Estimates from a network trained on simulations for possibly hypothetical materials (not simulated directly).

ML-hybrid DFT (HSE06) predicts that lead scandium plutonium oxide (PbScPuO6) (P-31c) has a predicted band gap of 2.36 eV.
ML-r2SCAN+rVV10 predicts that strontium gallium antimonide (SrGa5Sb4) (I4/mmm) has a plasma frequency of 4.77 eV.
ML-hybrid DFT (HSE06) predicts that silver scandium chromium oxide (AgScCr2O7) (C2) has a predicted band gap of 1.54 eV.
ML-r2SCAN+rVV10 gives the In–Te antisite pair in In3Te2S (P-3m1) (charge: 0) an energy to exchange two nearby atoms of 1.25 eV.
ML-r2SCAN+rVV10 predicts that the Mg-Pd-Bi compound MgPd2Bi (Ibam) has a bulk modulus of 98 GPa.
ML-r2SCAN+rVV10 gives Cu(111) on ReB2(10−10) (rhenium diboride structure) (remark: this method failed a lab check) a work of separation of 3.90 J/m².
ML-r2SCAN+rVV10 predicts that R-3m RbSmSe2(10-14) on Cmc21 Rb2S3(100) (remark: this method failed a lab check) has a work of separation of 0.43 J/m².
ML-DFT (r2SCAN) gives LiAlS2 (C2221) a mean lattice thermal conductivity with one isotope of each element at 300 K by the Boltzmann equation in r2SCAN of 12.9 W/(m K).
ML-PBE0 gives CsRbDy6GeO12 (P3m1) a static permittivity of 13.0.
ML-hybrid DFT (HSE06) predicts that potassium rubidium lutetium oxide (K3Rb3Lu4O9) (P21/m) (remark: without LO-TO splitting) has a top optical phonon of 596 cm⁻¹.
ML-DFT (r2SCAN) gives the neutral point defect V_O in sodium silver oxide (NaAg3O2) (Ibam) (O-rich conditions) a defect formation energy of 2.11 eV.
an ML model of a dielectric-dependent hybrid + SOC predicts that the interface of β-Al0.75In0.5Ga0.75O3 with β-Al0.75Ga1.25O3 grown on β-Al0.25Ga1.75O3(−201) (remark: this method failed a lab check) has a hole barrier from the first layer into the second of 0.43 eV.